Crystal, Space group, Functional, Interband ε2 at 1.25 eV
Cu2BeMgSe4, I-42m, ML-r²SCAN, 3.72
Sr2PdZn5, Cmcm, ML-r²SCAN, 34.3
LaSb2Ge2, I4/mmm, ML-r²SCAN, 29.5
Mg6AuAs5, C2/m, ML-r2SCAN+rVV10, 7.0
PtAl2In, P6_3/mmc, ML-r²SCAN, 21.7
Pt2Pd2Ni, P4/mbm, ML-r²SCAN, 41.4
As5P6, Immm, ML-r²SCAN, 19.1
ScZn2PdRh4, I4mm, ML-r²SCAN, 36.7
Si8Hf2Ga, Immm, ML-r²SCAN, 38.7
Hf6Zn23Ge, Fm-3m, ML-r²SCAN, 36.2
Y6ZrSe2Sn3, C2/m, ML-r²SCAN, 17.9
AlZn17InFe3Ir2, R-3m, ML-r²SCAN, 38.8
MgIn6Sn5, R3m, ML-r²SCAN, 56.5
HfTi2Ta, P4/mmm, ML-r²SCAN, 32.5
Sr2NiAg3, Pmm2, ML-r²SCAN, 17.4
Ca6SnPd5, C2, ML-r²SCAN, 27.0